Estimates for ideal, clean interfaces

According to ML-predicted r2SCAN+rVV10, a TiN(100) (Fm-3m)/NiAs(10-11) (P63/mmc) stack has an ideal work of separation of 1.89 J/m².
According to ML-predicted r2SCAN+rVV10, a RuAl(111) (Pm-3m)/MoP(10-11) (P-6m2) stack has an ideal work of separation of 4.25 J/m².
At the ML-predicted r2SCAN+rVV10 level, a Ti2GaN(0001) (P63/mmc)/GaS(0001) (P63/mmc) stack (remark: this method failed a lab check: work of separation) shows an ideal work of separation of 1.99 J/m².
According to ML-predicted r2SCAN+rVV10, a Co2MnSi(110) (Fm-3m)/GeSe(001) (Pnma) stack (remark: this method failed a lab check: work of separation) has an ideal work of separation of 1.67 J/m².
According to ML-predicted r2SCAN+rVV10, a ScAl3(110) (Pm-3m)/W(110) (Im-3m) stack has an ideal work of separation of 3.63 J/m².
According to ML-predicted r2SCAN+rVV10, an OsSi(100) (P213)/BaS3(001) (P-421m) stack has an ideal work of separation of 1.99 J/m².
According to ML-predicted r2SCAN+rVV10, a Ta3AlC2(0001) (P63/mmc)/ZrMo2(111) (Fd-3m) stack has an ideal work of separation of 6.24 J/m².
According to ML-predicted r2SCAN+rVV10, Os(0001) on LiYF4(112) (remark: this method failed a lab check: a work of adhesion's change between two substrates) has an ideal work of separation of 0.66 J/m².
According to ML-predicted r2SCAN+rVV10, a NiTe2(0001) (P-3m1)/PbTiO3(100) (P4mm) stack (remark: this method failed a lab check: work of separation) has an ideal work of separation of 0.39 J/m².
At the ML-predicted r2SCAN+rVV10 level, a HoMg(100) (Pm-3m)/PrN(100) (Fm-3m) stack (remark: this method failed a lab check: work of separation) shows an ideal work of separation of 2.51 J/m².
At the ML-predicted r2SCAN+rVV10 level, a PbTe(111) (Fm-3m)/SiC2N4(111) (Pn-3m) stack shows an ideal work of separation of 0.72 J/m².
At the ML-predicted r2SCAN+rVV10 level, a ZnAl2O4(100) (Fd-3m)/InS(100) (Pnnm) stack shows an ideal work of separation of 0.94 J/m².
At the ML-predicted r2SCAN+rVV10 level, a Mo3Te4(10-11) (R-3)/NdZn(100) (Pm-3m) stack shows an ideal work of separation of 2.02 J/m².
According to ML-predicted r2SCAN+rVV10, Fd-3m LaNi2(110) on Fd-3m Ca2Ta2O7(110) (remark: this method failed a lab check: work of separation) has an ideal work of separation of 1.35 J/m².
At the ML-predicted r2SCAN+rVV10 level, an AgInTe2(001) (I-42d)/NdOCl(001) (P4/nmm) stack shows an ideal work of separation of 0.21 J/m².
According to ML-predicted r2SCAN+rVV10, I4/mmm ZrAl3(001) on P-3m1 SnSe2(0001) (remark: this method failed a lab check: work of separation) has an ideal work of separation of 1.93 J/m².
At the ML-predicted r2SCAN+rVV10 level, a Rh(100) (Fm-3m)/SrRuO3(100) (Pnma) stack shows an ideal work of separation of 2.46 J/m².
According to ML-predicted r2SCAN+rVV10, a WC(10-10) (P-6m2)/Sr2Nb5O9(001) (P4/mmm) stack has an ideal work of separation of 2.84 J/m².
At the ML-predicted r2SCAN+rVV10 level, Fm-3m TiN(100) on P63/mmc Ti(10-11) shows an ideal work of separation of 3.51 J/m².
According to ML-predicted r2SCAN+rVV10, a Ta2N(10-10) (P-31m)/Y3GaO6(110) (Cmc21) stack (remark: this method failed a lab check: work of separation) has an ideal work of separation of 1.87 J/m².
According to ML-predicted r2SCAN+rVV10, Fm-3m Ni(111) on Pm-3n Mo3Si(100) has an ideal work of separation of 4.5 J/m².
According to ML-predicted r2SCAN+rVV10, P-3m1 Sc2C(0001) on R-3m Ca2AsI(0001) (remark: this method failed a lab check: work of separation) has an ideal work of separation of 0.71 J/m².
According to ML-predicted r2SCAN+rVV10, Ibam Ba2ZnBi2(011) on I4/mmm Ba2ZrO4(110) has an ideal work of separation of 0.72 J/m².
At the ML-predicted r2SCAN+rVV10 level, a HfB2(11-20) (P6/mmm)/Bi2GeO5(100) (Cmc21) stack (remark: this method failed a lab check: work of separation) shows an ideal work of separation of 3.16 J/m².
At the ML-predicted r2SCAN+rVV10 level, Pnma CuSbS2(001) on Pnnm Bi2O2S(110) shows an ideal work of separation of 0.54 J/m².
At the ML-predicted r2SCAN+rVV10 level, P63/mmc Hf(0001) on P-62m Pd2Si(0001) shows an ideal work of separation of 4.37 J/m².
At the ML-predicted r2SCAN+rVV10 level, a CoPt(001) (P4/mmm)/PbTi3O7(001) (P21/m) stack (remark: this method failed a lab check: work of separation) shows an ideal work of separation of 1.82 J/m².
According to ML-predicted r2SCAN+rVV10, a Mg2Ge(110) (Fm-3m)/HfS3(001) (P21/m) stack has an ideal work of separation of 0.72 J/m².
At the ML-predicted r2SCAN+rVV10 level, Ag(001) on SrVO3(110) (remark: this method has passed no lab check, and failed one on pairs that react) shows an ideal work of separation of 0.79 J/m².
At the ML-predicted r2SCAN+rVV10 level, a Cu(100) (Fm-3m)/Xe(111) (Fm-3m) stack (remark: this method failed a lab check: work of separation) shows an ideal work of separation of 0.27 J/m².
According to ML-predicted r2SCAN+rVV10, a TbHg(111) (Pm-3m)/HoMg(100) (Pm-3m) stack has an ideal work of separation of 2.22 J/m².
According to ML-predicted r2SCAN+rVV10, a La(100) (Fm-3m)/TiAl(110) (P4/mmm) stack has an ideal work of separation of 2.26 J/m².